# Learned estimates of DFT results for materials that may not exist

Li₂AcYSe₄ (space group P3₁21) / ML-DD-RSH-CAM with spin-orbit coupling / predicted E_gap: 3.14 eV
film of Zn(0001) on TiO₂(101) (rutile structure) / ML-r²SCAN+rVV10 (remark: this method failed a lab check) / separation work: 0.61 J/m2
amorphous Si₆₂H₂₅N₁₃ (mass density 2.310 g cm⁻³) / ML-r2SCAN (remark: a learned potential made the glass) / dielectric constant κ (static): 13.2
Hf₃Ta₂GeB₈ (space group P-6m2) / ML-r2SCAN / electron-phonon resistivity at 300 K: 12.3 μΩ·cm
Fm-3m Al(110) on P41212 SiO2(100) / ML-r²SCAN+rVV10 (remark: this method failed a lab check) / ideal work of separation (W_sep): 2.25 J/m2
Sr6Si14PdRh11Au3 (space group P-4m2) / ML-r2SCAN / predicted E_gap: 0.00 eV
Ca₂EuSbO₆ (space group Pc) / ML-r2SCAN / hole effective mass: 9.7 m₀
film of Pb(001) on Zr-terminated CaZrO₃(010) (orthorhombic perovskite type) / ML-r²SCAN+rVV10 with HSE06 band edges / electron injection barrier: 2.17 eV
C₈H₁₀CoN₁₂ (space group P-1) / ML-r²SCAN+rVV10 / compression modulus: 18.8 GPa
SrRu₅ (space group P6/mmm), ruthenium–strontium anti-site defect pair, charge: 0 / ML-r2SCAN / E_f (close antisite pair): 4.06 eV
film of Cu(111) on Cu₂O(111) (cuprite type) / ML-r²SCAN+rVV10 with HSE06 band edges / electron injection barrier: 0.96 eV
amorphous Ge30Si10Te60 / ML-r²SCAN+D3 (remark: a learned potential made the glass) / energy of formation (E_form): 0.06 eV atom⁻¹
Cu₂ZnGeSeS₃ (space group Cm) / ML-r2SCAN / high-frequency relative permittivity: 8.8
Hf6Fe3CuRh2 (space group P4/mmm), (100) surface / ML-RPBE / vacuum work function: 4.04 eV
BeIn₂SiS₄ (space group P-1), point defect Cl_{S} / ML-HSE06 (remark: further charges may be stable) / (0/-) charge transition level above the VBM: 1.39 eV
Cr (space group Im-3m), S in dilute solid solution / ML-r2SCAN / solution energy relative to the elemental solute: 1.29 eV
SrIn₂Se₄ (space group Fddd), point defect Sn_{In}, growth conditions giving the lowest defect formation energy / ML-r²SCAN+rVV10 with HSE06 band edges (remark: further charges may be stable) / energy of defect formation with the Fermi level at the gap centre: 0.18 eV
Li₁₁Nb₁₂O₃₆ (space group P1) / ML-HSE06 / predicted E_gap: 1.73 eV
W5Co6Ge (space group P-3m1), neutral Co vacancy, Co-rich / ML-r2SCAN / energy of formation: 1.54 eV
GeS₂ (space group P2₁/c) / ML-r²SCAN+rVV10 (remark: without LO-TO splitting) / ω_max(Γ): 465 cm^-1
LaRhSb (space group I4₁md), (112) slab / ML-RPBE / RPBE-calculated hydrogen adsorption energy ΔE_H*: -0.51 eV
ZnCuAg₁₄ (space group Amm2) / ML-r2SCAN / free-carrier plasma frequency: 7.74 eV
amorphous (La₂O₃)₀.₆₃₃(B₂O₃)₀.₂₀₂(SiO₂)₀.₁₆₅ / ML-r2SCAN (remark: a learned potential made the glass) / dielectric constant κ (static): 19.8
CsMn₃O₆ (space group C2/m), point defect V_{O}×, O-rich / ML-r2SCAN / energy of formation: 2.82 eV
NiMn₂(P₂O₇)₂ (space group P1) / ML-r²SCAN+U / modulus of elasticity in shear: 43.3 GPa
AuAsTe (space group Pnma), (010) slab / ML-r2SCAN / surface energy per unit area: 0.26 J/m2
Y3RhC4 (space group Immm), (100) surface / ML-r2SCAN / surface energy per unit area: 1.75 J/m2
W₄Ir (space group Cmcm), (310) slab / ML-r2SCAN / vacuum work function: 4.71 eV
NaLiPtF₆ (space group Pn-3) / ML-HSE06 / predicted E_gap: 4.97 eV
ordered Mg₀.₅Zn₀.₅Pt (space group Fm-3m), magnesium–zinc anti-site defect pair, charge: 0 / ML-r2SCAN / E_f (close antisite pair): 0.15 eV
amorphous Ta₀.₇₉Si₀.₀₉La₀.₀₆Hf₀.₀₆O₁.₇₇₉N₀.₃₉₁ / ML-r²SCAN+rVV10 (remark: a learned potential made the glass) / formation energy relative to the pure elements: -2.79 eV atom⁻¹
CaRu₂PbO₈ (space group Fm-3m) / ML-HSE06 / high-frequency relative permittivity: 9.7